Estimates, from a fitted model

For each compound: ML-estimated Young's modulus [GPa]; ML-estimated highest optical phonon frequency [cm⁻¹]; ML-estimated volume per atom [Å³]; ML-estimated volume modulus [GPa]
Pb₂MnZr₃N₂ = 134, 502, 16.8, 125
hexagonal Nd₀.₂₅La₀.₇₅CrGe₃ (P6₃/mmc, no. 194) = 129, 285, 19.1, 85
Ti₂Y₂Ge₂N = 182, 508, 17.6, 121
Cr₀.₈₇Fe₀.₁₃ = 282, 340, 12.0, 188
NdCdB21Pt25 = 167, 786, 12.2, 236
Pt₀.₈₄Rh₀.₁₆ = 193, 201, 14.9, 269
Ti₀.₉₂Pd₀.₀₈B₁.₉₇ = 524, 903, 8.6, 240
Hf4MgN5 = 419, 586, 11.3, 243
Ho₀.₉₇Nd₀.₀₃ = 64, 134, 31, 41.4
cubic Fe₂MnSi₀.₄₃Al₀.₅₇ (Fm3̄m, no. 225) = 286, 386, 11.3, 198
Eu₀.₉₁Sr₀.₀₉O = 132, 281, 17.2, 104
IrSi₂ = 131, 348, 15.0, 203
CsB = 16.5, 738, 38, 11.4
Fe₃.₆Ag₀.₄ = 160, 309, 12.7, 138
Nb₅MnC₆ = 426, 677, 10.9, 285
Fe0.75Zr0.25Bi0.96 = 83, 209, 21, 69
B₃Rh = 332, 950, 8.4, 250
O₄Sm₂Zn = 144, 635, 14.7, 128